# Properties predicted by machine learning for possibly hypothetical materials (not calculations)

1. monoclinic Al2Ti2Si3Sb2O16 (No. 7): ML-r2SCAN+U and HSE06 clamped-ion dielectric permittivity ε(∞) 3.53
2. monoclinic BaSe2F10 (No. 15): ML-r²SCAN clamped-ion dielectric permittivity ε(∞) 2.46
3. orthorhombic HgCd2Na6S6 (No. 72): ML-r²SCAN ε_elec from r2SCAN 4.30
4. tetragonal V5Sr3O12 (No. 142): ML-r2SCAN+U and HSE06 clamped-ion dielectric permittivity ε(∞) 4.51
5. monoclinic Ta2SmLaTe20O49 (No. 3): ML-r²SCAN clamped-ion dielectric permittivity ε(∞) 4.56
6. monoclinic HfBa2OS3 (No. 12): ML-HSE06 clamped-ion dielectric permittivity ε(∞) 5.07
7. rhombohedral Sb2TeS2 (No. 160): ML-r2SCAN and r2SCAN+rVV10 clamped-ion dielectric permittivity ε(∞) 21.1
8. hexagonal Be5P3O12Br (No. 176): ML-r²SCAN clamped-ion dielectric permittivity ε(∞) 2.66
9. orthorhombic Y6Gd4Ca2Ba3O20 (No. 62): ML-HSE06 clamped-ion dielectric permittivity ε(∞) 3.79
10. Rb4CaCl6 (R-3c): ML-HSE06 clamped-ion dielectric permittivity ε(∞) 2.39
11. BaPbGa4O8 (Cc): ML-HSE06 clamped-ion dielectric permittivity ε(∞) 3.42
12. cubic TcRaO3 (No. 221): ML-HSE06 clamped-ion dielectric permittivity ε(∞) 6.34